Surrogate-model predictions for possibly hypothetical materials:

- Cu with Rh in solid solution (500 K): ML-r²SCAN grain-boundary segregation free energy ΔG_seg -0.13 eV
- Ag with Cr in solid solution (600 K): ML-r²SCAN grain-boundary segregation free energy ΔG_seg -0.04 eV
- B in Al at 750 K: ML-r²SCAN grain-boundary segregation free energy ΔG_seg -0.77 eV
- Al with Y in solid solution (700 K): ML-r²SCAN grain-boundary segregation free energy ΔG_seg -0.92 eV
- Al with Tl in solid solution (900 K): ML-r²SCAN grain-boundary segregation free energy ΔG_seg -0.73 eV
- Pt with H in solid solution (550 K): ML-r²SCAN grain-boundary segregation free energy ΔG_seg -0.14 eV
- Ag with O in solid solution (900 K): ML-r²SCAN grain-boundary segregation free energy ΔG_seg -0.32 eV
- Pd in W at 850 K: ML-r²SCAN grain-boundary segregation free energy ΔG_seg -1.47 eV
- Au with F in solid solution (700 K): ML-r²SCAN grain-boundary segregation free energy ΔG_seg -0.44 eV
- P-doped hcp-Co at 600 K: ML-r²SCAN grain-boundary segregation free energy ΔG_seg -0.79 eV
- Ni with Ca in solid solution (750 K): ML-r²SCAN grain-boundary segregation free energy ΔG_seg -1.60 eV
- Mo with Pd in solid solution (750 K): ML-r²SCAN grain-boundary segregation free energy ΔG_seg -1.14 eV
- K in W at 550 K: ML-r²SCAN grain-boundary segregation free energy ΔG_seg -2.73 eV
- S in Cu at 500 K: ML-r²SCAN grain-boundary segregation free energy ΔG_seg -1.00 eV
- Al with C in solid solution (700 K): ML-r²SCAN grain-boundary segregation free energy ΔG_seg -0.46 eV
- Ge in Cu at 700 K: ML-r²SCAN grain-boundary segregation free energy ΔG_seg -0.38 eV
- Ba in Au at 900 K: ML-r²SCAN grain-boundary segregation free energy ΔG_seg -1.57 eV
- Ti with Hf in solid solution (450 K): ML-r²SCAN grain-boundary segregation free energy ΔG_seg -0.15 eV
- Al with W in solid solution (700 K): ML-r²SCAN grain-boundary segregation free energy ΔG_seg -0.35 eV
- Mo with I in solid solution (650 K): ML-r²SCAN grain-boundary segregation free energy ΔG_seg -1.73 eV
- Al with Br in solid solution (750 K): ML-r²SCAN grain-boundary segregation free energy ΔG_seg -1.61 eV
- Sc in Cu at 900 K: ML-r²SCAN grain-boundary segregation free energy ΔG_seg -0.78 eV
- Cu with Li in solid solution (650 K): ML-r²SCAN grain-boundary segregation free energy ΔG_seg -0.24 eV
- Ag with Cr in solid solution (700 K): ML-r²SCAN grain-boundary segregation free energy ΔG_seg -0.03 eV